Estimates for ideal, clean interfaces

{"formula": "CuZn (110) on top of baddeleyite-structured ZrO2 (−111)", "xc": "ML-estimated r²SCAN+rVV10", "remark": "this method failed a lab check: a work of adhesion's change between two substrates", "ideal work of separation [J/m²]": 0.8}
{"formula": "Pt2Si (112)/orthorhombic SrZrO3 (001)", "xc": "ML-estimated r²SCAN+rVV10", "remark": "this method failed a lab check: work of separation", "ideal work of separation [J/m²]": 1.4}
{"formula": "B13C2 (01-12)/BaAg2 (011)", "xc": "ML-estimated r²SCAN+rVV10", "ideal work of separation [J/m²]": 2.2}
{"formula": "TiS2 (0001)/BaS3 (001)", "xc": "ML-estimated r²SCAN+rVV10", "ideal work of separation [J/m²]": 0.2}
{"formula": "Pd (111)/CuS (0001)", "xc": "ML-estimated r²SCAN+rVV10", "ideal work of separation [J/m²]": 2}
{"formula": "Ti2AlN (0001)/ZrSe2 (0001)", "xc": "ML-estimated r²SCAN+rVV10", "remark": "this method failed a lab check: work of separation", "ideal work of separation [J/m²]": 2.3}
{"formula": "P63/mmc Zr(10-10) on P-3m1 MgI2(01-11)", "xc": "ML-estimated r²SCAN+rVV10", "remark": "this method failed a lab check: work of separation", "ideal work of separation [J/m²]": 1.2}
{"formula": "I4/mmm ZrH2(112) on Pbca ZnSb(010)", "xc": "ML-estimated r²SCAN+rVV10", "remark": "this method failed a lab check: work of separation", "ideal work of separation [J/m²]": 1.6}
{"formula": "P42/mnm RuO2(100) on Pm-3m LaCd(110)", "xc": "ML-estimated r²SCAN+rVV10", "ideal work of separation [J/m²]": 3.7}
{"formula": "Nb5B6 (010)/Mo3B2 (100)", "xc": "ML-estimated r²SCAN+rVV10", "ideal work of separation [J/m²]": 6.1}
{"formula": "ScGe2 (021)/RuAs2 (010)", "xc": "ML-estimated r²SCAN+rVV10", "remark": "this method failed a lab check: work of separation", "ideal work of separation [J/m²]": 1.8}
{"formula": "MgBe2N2 (0001)/AgAlO2 (11-20)", "xc": "ML-estimated r²SCAN+rVV10", "ideal work of separation [J/m²]": 1.2}
{"formula": "TiAl3 (101)/Mo5Ge3 (110)", "xc": "ML-estimated r²SCAN+rVV10", "ideal work of separation [J/m²]": 3.9}
{"formula": "P-62m Pt2Ge(10-10) on Fdd2 Ag2O3(010)", "xc": "ML-estimated r²SCAN+rVV10", "remark": "this method failed a lab check: work of separation", "ideal work of separation [J/m²]": 3.4}
{"formula": "ScPt3 (111)/GaS (0001)", "xc": "ML-estimated r²SCAN+rVV10", "remark": "this method failed a lab check: work of separation", "ideal work of separation [J/m²]": 0.8}
{"formula": "SrHg (100)/GaSb (100)", "xc": "ML-estimated r²SCAN+rVV10", "remark": "this method failed a lab check: work of separation", "ideal work of separation [J/m²]": 1.6}